compound & symmetry & method & remark & ω_max(Γ) [1/cm] \\
\hline
monoclinic CsBaTa₂O₆F & Cc, #9 & ML-r2SCANh & without LO-TO splitting & 939 \\
orthorhombic ZnAuF₃ & Pbca, #61 & ML-DFT (r2SCAN) & without LO-TO splitting & 497 \\
trigonal barium hexafluorozirconate & P3̄1c, #163 & ML-r2SCAN+U & without LO-TO splitting & 593 \\
tetragonal Rb₃GeF₇ & P4/mbm, #127 & ML-DFT (r2SCAN) & without LO-TO splitting & 632 \\
RbH2SeI & Pmma & ML-r2SCAN+rVV10 & without LO-TO splitting & 2260 \\
hexagonal H₂₂C₂₀S₃N₄ & P6₃, #173 & ML-DFT (r2SCAN) & without LO-TO splitting & 3278 \\
CaCuP4O12 & C2/c & ML-r2SCAN+U+rVV10 & without LO-TO splitting & 1338 \\
triclinic Ba₃Sr₃Al₈O₁₈ & P1̄, #2 & ML-DFT (r2SCAN) & without LO-TO splitting & 895 \\